Estimated by a model fitted to DFT

Q: What does estimated r2SCAN+rVV10 give for KSnAs(101̄0) deposited on CsCl(100)?
A: The ideal work of separation is 0.36 J/m2.

Q: What does estimated r2SCAN+rVV10 give for TiC(100) deposited on LaAsTe(101) (remark: this method failed a lab check: work of separation)?
A: The ideal work of separation is 0.61 J/m2.

Q: What does estimated r2SCAN+rVV10 give for LaGa₂(101̄2) deposited on PbS(100) (remark: this method failed a lab check: work of separation)?
A: The ideal work of separation is 1.55 J/m2.

Q: What does estimated r2SCAN+rVV10 give for Pm-3m YZn(100) on R-3m Pt2Te3(0001)?
A: The ideal work of separation is 2.1 J/m2.

Q: What does estimated r2SCAN+rVV10 give for hexagonal MoS₂(0001) deposited on BiOCl(001)?
A: The ideal work of separation is 0.23 J/m2.

Task: estimate the estimated r2SCAN+rVV10 result for Mg₃Sb₂(0001) deposited on Nd₂O₂Se(011̄1).
Answer: ideal work of separation 0.79 J/m2

Task: estimate the estimated r2SCAN+rVV10 result for InSbS₃(001) deposited on InPS₄(100).
Answer: ideal work of separation 0.19 J/m2

Task: estimate the estimated r2SCAN+rVV10 result for Al(111) deposited on Os(101̄1).
Answer: ideal work of separation 5.24 J/m2

Task: estimate the estimated r2SCAN+rVV10 result for MgPd(110) deposited on LuRh₂(110).
Answer: ideal work of separation 2.98 J/m2

Task: estimate the estimated r2SCAN+rVV10 result for LiAlGe(110) deposited on RbSmSe₂(101̄4).
Answer: ideal work of separation 0.67 J/m2

Task: estimate the estimated r2SCAN+rVV10 result for HfSi(210) deposited on HfB₁₂(100).
Answer: ideal work of separation 3.51 J/m2

Q: What does estimated r2SCAN+rVV10 give for Ag(111) deposited on TiGe₂(010)?
A: The ideal work of separation is 1.97 J/m2.

Q: What does estimated r2SCAN+rVV10 give for TiRe(110) deposited on NiAs(101̄0)?
A: The ideal work of separation is 3.52 J/m2.

Q: What does estimated r2SCAN+rVV10 give for Tl₂PtCl₆(100) deposited on Zr₃GeO₈(001)?
A: The ideal work of separation is 0.26 J/m2.

Task: estimate the estimated r2SCAN+rVV10 result for ThRh₃(110) deposited on PrScO₃(100) (remark: this method failed a lab check: work of separation).
Answer: ideal work of separation 2.32 J/m2

Q: What does estimated r2SCAN+rVV10 give for Ni₃Si(111) deposited on Be(0001)?
A: The ideal work of separation is 3.87 J/m2.

Task: estimate the estimated r2SCAN+rVV10 result for BaBiO₃(101̄) deposited on CdZnTe₂(112) [zincblende (110)].
Answer: ideal work of separation 0.86 J/m2

Task: estimate the estimated r2SCAN+rVV10 result for Cu(111) deposited on N-terminated Ti₃AlN(001) (remark: this method has passed no lab check, and failed one on pairs that react).
Answer: ideal work of separation 2.57 J/m2

Task: estimate the estimated r2SCAN+rVV10 result for Ca₂SnO₄(010) deposited on ilmenite-type CaSnO₃(0001).
Answer: ideal work of separation 1.15 J/m2

Task: estimate the estimated r2SCAN+rVV10 result for Ti(101̄1) deposited on Lu(101̄1).
Answer: ideal work of separation 3.14 J/m2

Task: estimate the estimated r2SCAN+rVV10 result for InN(112̄0) deposited on BaZnO₂(011̄2).
Answer: ideal work of separation 1.66 J/m2

Task: estimate the estimated r2SCAN+rVV10 result for P63/mmc WSe2(0001) on R-3m KErS2(10-14).
Answer: ideal work of separation 0.32 J/m2

Task: estimate the estimated r2SCAN+rVV10 result for FePt(100) deposited on LaN(100) (remark: this method failed a lab check: work of separation).
Answer: ideal work of separation 2.97 J/m2

Q: What does estimated r2SCAN+rVV10 give for Y₂C(0001) deposited on KTbS₂(0001) (remark: this method failed a lab check: work of separation)?
A: The ideal work of separation is 0.23 J/m2.

Q: What does estimated r2SCAN+rVV10 give for I4/mmm Pt2Si(101) on P63/mmc Ti3AlC2(0001)?
A: The ideal work of separation is 4.39 J/m2.

Task: estimate the estimated r2SCAN+rVV10 result for Mg(101̄1) deposited on PtSi(011).
Answer: ideal work of separation 2.12 J/m2

Q: What does estimated r2SCAN+rVV10 give for MgPd(110) deposited on CuRhO₂(011̄2) (remark: this method failed a lab check: work of separation)?
A: The ideal work of separation is 2.27 J/m2.

Q: What does estimated r2SCAN+rVV10 give for Pm-3m NdZn(100) on P6/mmm BaAg5(11-21)?
A: The ideal work of separation is 1.93 J/m2.

Q: What does estimated r2SCAN+rVV10 give for Ca(110) deposited on Cu(100)?
A: The ideal work of separation is 1.92 J/m2.

Q: What does estimated r2SCAN+rVV10 give for V(110) deposited on YB-terminated YB₂(112̄1) (remark: this method has passed no lab check, and failed one on pairs that react)?
A: The ideal work of separation is 4.31 J/m2.

Q: What does estimated r2SCAN+rVV10 give for PdHg(110) deposited on LaPd₃(100)?
A: The ideal work of separation is 2.77 J/m2.

Task: estimate the estimated r2SCAN+rVV10 result for TiGa₃(001) deposited on NbIr(100).
Answer: ideal work of separation 4.36 J/m2